## In$_{0.25}$Al$_{0.3125}$Ga$_{0.4375}$As$_{0.6875}$Sb$_{0.3125}$/Si interface, coherently strained to (001)-oriented Si$_{0.75}$Ge$_{0.25}$
ML-HSE06 + spin-orbit coupling results
remark: this method failed a lab check
electron barrier from the first layer into the second: -0.44 eV

## amorphous Si94Ti6 oxynitride with 18% N
ML-r2SCAN+rVV10 results
remark: a learned potential made the glass
density: 2.47 g/cm³

## V$_{4}$Si$_{5}$As$_{3}$ (#51)
ML-r2SCAN results
shear modulus: 128 GPa

## cubic TaN (100)/InOF (101)
ML-r2SCAN+rVV10 results
remark: this method failed a lab check
work of separation: 2.25 J/m²

## CaMgSc$_{4}$S$_{8}$ (#186)
ML-r2SCAN results
estimated band gap: 2.08 eV

## KMo$_{3}$O$_{6}$(PO$_{4}$)$_{2}$ (#11)
ML-r2SCAN+U results
hole mass: 6.1 m_e

## MgSnP$_{14}$ (#62)
ML-r2SCAN results
mean lattice thermal conductivity with one isotope of each element at 300 K by the Boltzmann equation in r2SCAN: 3.4 W/(m K)

## CuNiMn$_{4}$Se$_{8}$ (#216)
ML-r2SCAN results
plasma frequency: 2.45 eV